compound	symmetry	method	me* [m_e]
NaZn4(SbO4)3	Pc	ML-DFT (r2SCAN)	0.29
BiMgTi(PO4)3	R3c	ML-DFT (r2SCAN)	15.4
CaRhAgH6	F-43m	ML-DFT (r2SCAN)	0.54
Y4Co3RuO12	P-1	ML-r2SCAN+U	5.1